These calculated values have been blurred a little, so none is exact.

At the approximate dielectric-dependent hybrid+SOC level, the conduction-band edge of β-Al<sub>0.5</sub>In<sub>0.25</sub>Ga<sub>1.25</sub>O<sub>3</sub> above that of β-Al<sub>1.25</sub>In<sub>0.25</sub>Ga<sub>0.5</sub>O<sub>3</sub> for the β-Al<sub>1.25</sub>In<sub>0.25</sub>Ga<sub>0.5</sub>O<sub>3</sub>/β-Al<sub>0.5</sub>In<sub>0.25</sub>Ga<sub>1.25</sub>O<sub>3</sub> heterojunction, strained to β-Al<sub>0.75</sub>Ga<sub>1.25</sub>O<sub>3</sub> (001) is about -0.52 eV.
Approximate HSE06+SOC conduction-band edge of Al<sub>0.625</sub>Ga<sub>0.375</sub>As<sub>0.375</sub>Sb<sub>0.625</sub> above that of In<sub>0.5625</sub>Al<sub>0.4375</sub>As for the InAlAs (In content 56.25%)/Al<sub>0.625</sub>Ga<sub>0.375</sub>As<sub>0.375</sub>Sb<sub>0.625</sub> heterojunction, strained to InP (001): 0.42 eV.
In the case of the InAlP (In content 6.25%)/AlAsP (P content 31.25%) heterojunction, strained to GaAs (001), the conduction-band edge of AlAs<sub>0.6875</sub>P<sub>0.3125</sub> above that of In<sub>0.0625</sub>Al<sub>0.9375</sub>P from approximate HSE06+SOC is about 0.01 eV.
The approximate HSE06+SOC value of the conduction-band edge of Al<sub>0.375</sub>Ga<sub>0.625</sub>As above that of GaAs for the GaAs/AlGaAs (Al content 37.5%) heterojunction, strained to GaAs (001) is 0.47 eV.
Density functional theory with approximate dielectric-dependent hybrid+SOC puts the conduction-band edge of β-Al<sub>0.25</sub>In<sub>0.25</sub>Ga<sub>1.5</sub>O<sub>3</sub> above that of β-Al<sub>0.5</sub>Ga<sub>1.5</sub>O<sub>3</sub> for β-Al0.5Ga1.5O3/β-Al0.25In0.25Ga1.5O3 on β-AlIn0.25Ga0.75O3(001) at -0.5 eV.
Within the approximate dielectric-dependent hybrid+SOC approximation, the conduction-band edge of BaTiO<sub>3</sub> above that of SrHf<sub>0.25</sub>Sn<sub>0.75</sub>O<sub>3</sub> for the SrHf<sub>0.25</sub>Sn<sub>0.75</sub>O<sub>3</sub>/BaTiO<sub>3</sub> heterojunction, strained to BaTiO<sub>3</sub> (001) (remark: this method failed a lab check: barrier for electrons) takes the value about -1.55 eV.
Property: conduction-band edge of SrSn<sub>0.5</sub>Ti<sub>0.5</sub>O<sub>3</sub> above that of CaTi<sub>0.75</sub>Ge<sub>0.25</sub>O<sub>3</sub>; system: the CaTi<sub>0.75</sub>Ge<sub>0.25</sub>O<sub>3</sub>/SrSn<sub>0.5</sub>Ti<sub>0.5</sub>O<sub>3</sub> heterojunction, strained to SrTiO<sub>3</sub> (001) (remark: this method failed a lab check: barrier for electrons); approximate dielectric-dependent hybrid+SOC value: 0.91 eV.
For a system consisting of the AlAsP (P content 93.75%)/In<sub>0.1875</sub>Al<sub>0.375</sub>Ga<sub>0.4375</sub>P heterojunction, strained to Al<sub>0.5625</sub>Ga<sub>0.4375</sub>P (001), the approximate HSE06+SOC conduction-band edge of In<sub>0.1875</sub>Al<sub>0.375</sub>Ga<sub>0.4375</sub>P above that of AlAs<sub>0.0625</sub>P<sub>0.9375</sub> is about 0.29 eV.
This section concerns the In<sub>0.0625</sub>Al<sub>0.9375</sub>As<sub>0.0625</sub>P<sub>0.9375</sub>/In<sub>0.25</sub>Al<sub>0.625</sub>Ga<sub>0.125</sub>P heterojunction, strained to GaAs (001), whose conduction-band edge of In<sub>0.25</sub>Al<sub>0.625</sub>Ga<sub>0.125</sub>P above that of In<sub>0.0625</sub>Al<sub>0.9375</sub>As<sub>0.0625</sub>P<sub>0.9375</sub> in approximate HSE06+SOC is about -0.03 eV.
We consider SrHf0.25Sn0.75O3/BaTiO3 on BaTiO3(001) (remark: this method failed a lab check: barrier for electrons), for which the approximate dielectric-dependent hybrid+SOC conduction-band edge of BaTiO<sub>3</sub> above that of SrHf<sub>0.25</sub>Sn<sub>0.75</sub>O<sub>3</sub> is -1.4 eV.
In the case of the InAlP (In content 25%)/Ge heterojunction, strained to MgS<sub>0.9375</sub>Te<sub>0.0625</sub> (110) (remark: this method failed a lab check: barrier for electrons), the conduction-band edge of Ge above that of In<sub>0.25</sub>Al<sub>0.75</sub>P from approximate HSE06+SOC is about 0.07 eV.
Estimated conduction-band edge of InAs above that of In<sub>0.125</sub>Al<sub>0.875</sub>Sb for the InAlSb (In content 12.5%)/InAs heterojunction, strained to InAs (001) (approximate HSE06+SOC): about -1.22 eV.
Our approximate HSE06+SOC estimate of the conduction-band edge of GaP above that of In<sub>0.125</sub>Al<sub>0.875</sub>P for the InAlP (In content 12.5%)/GaP heterojunction, strained to Al<sub>0.8125</sub>Ga<sub>0.1875</sub>P (001) is 0.3 eV.
The short answer is that the approximate dielectric-dependent hybrid+SOC conduction-band edge of Ba<sub>0.5</sub>Sr<sub>0.5</sub>Sn<sub>0.25</sub>Ti<sub>0.75</sub>O<sub>3</sub> above that of YScO<sub>3</sub> for YScO3/Ba0.5Sr0.5Sn0.25Ti0.75O3 on Ba0.5Sr0.5Sn0.25Ti0.75O3(001) (remark: this method failed a lab check: barrier for electrons) is about -3.0 eV.
